Task: estimate the ML-r²SCAN result for the (100) tetragonal TlAl₃N₄ surface [I-42m].
Answer: ionization energy 5.47 eV

Task: estimate the ML-r2SCAN+rVV10 result for the (101) monoclinic SnAs₂ surface [P2₁/c].
Answer: ionization energy 4.91 eV

Task: estimate the ML-r²SCAN result for the (105) tetragonal Li₂Sr₃Te₂F₄ surface [I4/mmm].
Answer: ionization energy 3.90 eV

Q: What does ML-r²SCAN give for the (001) monoclinic Sr₂LaScO₅ surface [C2]?
A: The ionization energy is 4.04 eV.

Task: estimate the ML-r²SCAN result for the (115) orthorhombic LaInS₃ surface [Fddd].
Answer: ionization energy 5.96 eV

Q: What does ML-r²SCAN give for the (11-2) monoclinic NaGeTaO₅ surface [C2/c]?
A: The ionization energy is 6.77 eV.

Q: What does ML-r²SCAN give for the (10-10) surface of Ca9Hf5Nb4O16 [P63]?
A: The ionization energy is 2.78 eV.

Task: estimate the ML-r2SCAN+U+rVV10 result for the (11-1) monoclinic Sc₃CuF₆ surface [Cc].
Answer: ionization energy 3.99 eV

Task: estimate the ML-r²SCAN result for the (12-31) hexagonal NdHoSc₂S₆ surface [P-6] (remark: 4f levels left out).
Answer: ionization energy 6.07 eV

Q: What does ML-r²SCAN give for the (01-14) surface of Rb2PbF6 [P-3m1]?
A: The ionization energy is 9.18 eV.

Q: What does ML-r²SCAN give for the (010) monoclinic KBaBAs₂O₈ surface [Cc]?
A: The ionization energy is 6.46 eV.

Task: estimate the ML-r²SCAN result for the (10-12) hexagonal ZrOS surface [P-62m].
Answer: ionization energy 5.96 eV

Task: estimate the ML-r2SCAN+D4 result for the (100) orthorhombic Rb₂Sb₃W₃Cl₅O₁₇ surface [Pnma].
Answer: ionization energy 6.74 eV

Task: estimate the ML-r²SCAN result for the (0001) rhombohedral KTmS₂ surface [R-3m] (remark: 4f levels left out).
Answer: ionization energy 1.91 eV

Q: What does ML-r²SCAN give for the (10-12) surface of CoP2O6 [P-31m]?
A: The ionization energy is 6.42 eV.

Task: estimate the ML-r²SCAN result for the (021) surface of Sr5As2OSe [Cmc21].
Answer: ionization energy 2.76 eV